# Estimates from a network trained on simulations for possibly hypothetical materials

PdPtCuAl (space group Pmmm) by ML-r²SCAN -> imaginary dielectric function ε2 (interband only) at 2 eV 21
rhombohedral ZnInN (space group R-3m) by ML-r²SCAN -> imaginary dielectric function ε2 (interband only) at 2 eV 16
tetragonal Ca2PdAg3Ga4 (space group P-4m2) by ML-r²SCAN -> imaginary dielectric function ε2 (interband only) at 2 eV 10
monoclinic Ta4VMn5 (space group C2/m) by ML-r²SCAN -> imaginary dielectric function ε2 (interband only) at 2 eV 35
monoclinic BaCa10Y15Ru18 (space group P21/c) by ML-r²SCAN -> imaginary dielectric function ε2 (interband only) at 2 eV 15
Ta4W3Mo (space group Pmmm) by ML-r²SCAN -> imaginary dielectric function ε2 (interband only) at 2 eV 15
Sr3Ta2N4 (space group Imma) by ML-r²SCAN -> imaginary dielectric function ε2 (interband only) at 2 eV 5.7
triclinic Zr6Cr6Ga3Cu3Pt10 (space group P1) by ML-r²SCAN -> imaginary dielectric function ε2 (interband only) at 2 eV 24
orthorhombic Ni3Cu3Sc2 (space group Pmmm) by ML-r²SCAN -> imaginary dielectric function ε2 (interband only) at 2 eV 26
Ca2Cu4As3P (space group P-4m2) by ML-r²SCAN -> imaginary dielectric function ε2 (interband only) at 2 eV 6.1
VZn2Pd28Au7 (space group I4/mcm) by ML-r²SCAN -> imaginary dielectric function ε2 (interband only) at 2 eV 19
trigonal CaMnRuO6 (space group P312) by ML-r2SCAN+U -> imaginary dielectric function ε2 (interband only) at 2 eV 5.9
monoclinic Ca2Ru2O3 (space group P21/c) by ML-r²SCAN -> imaginary dielectric function ε2 (interband only) at 2 eV 9
orthorhombic W15NiRu48 (space group Fmm2) by ML-r²SCAN -> imaginary dielectric function ε2 (interband only) at 2 eV 42
cubic Mn2TiGa (space group Fm-3m) by ML-r²SCAN -> imaginary dielectric function ε2 (interband only) at 2 eV 17
LuPtGa (space group Pnma) by ML-r²SCAN -> imaginary dielectric function ε2 (interband only) at 2 eV 12
Sc4Co2MgIr (space group R-3m) by ML-r²SCAN -> imaginary dielectric function ε2 (interband only) at 2 eV 18
orthorhombic Au3Si2 (space group Ibam) by ML-r²SCAN -> imaginary dielectric function ε2 (interband only) at 2 eV 23
SrAlRh (space group P4/nmm) by ML-r²SCAN -> imaginary dielectric function ε2 (interband only) at 2 eV 15
orthorhombic NpCu7Ni14B16 (space group Amm2) by ML-r²SCAN -> imaginary dielectric function ε2 (interband only) at 2 eV 20
orthorhombic ScRhSi (space group Pnma) by ML-r²SCAN -> imaginary dielectric function ε2 (interband only) at 2 eV 17
monoclinic Mg7Sn3 (space group C2/m) by ML-r²SCAN -> imaginary dielectric function ε2 (interband only) at 2 eV 35
orthorhombic Fe14Ni5Ge10 (space group Amm2) by ML-r²SCAN -> imaginary dielectric function ε2 (interband only) at 2 eV 20
DyCu9AsSe3S7 (space group Cmmm) by ML-r²SCAN -> imaginary dielectric function ε2 (interband only) at 2 eV 5.8
tetragonal Co2IrGa (space group P42/mnm) by ML-r²SCAN -> imaginary dielectric function ε2 (interband only) at 2 eV 23
hexagonal Sc4InSbN2 (space group P-6m2) by ML-r²SCAN -> imaginary dielectric function ε2 (interband only) at 2 eV 13
BaCa3Al3Pt8Rh18 (space group C2/m) by ML-r²SCAN -> imaginary dielectric function ε2 (interband only) at 2 eV 25
orthorhombic Mg2ZrPd3 (space group Pmmm) by ML-r²SCAN -> imaginary dielectric function ε2 (interband only) at 2 eV 11
orthorhombic AlPd3Ru5Au5 (space group Cccm) by ML-r²SCAN -> imaginary dielectric function ε2 (interband only) at 2 eV 26
monoclinic Pd4Cu3Ag2 (space group C2/m) by ML-r²SCAN -> imaginary dielectric function ε2 (interband only) at 2 eV 16
trigonal RhSc2Ag6 (space group P-3m1) by ML-r²SCAN -> imaginary dielectric function ε2 (interband only) at 2 eV 15
rhombohedral AgTi4S8 (space group R-3m) by ML-r²SCAN -> imaginary dielectric function ε2 (interband only) at 2 eV 9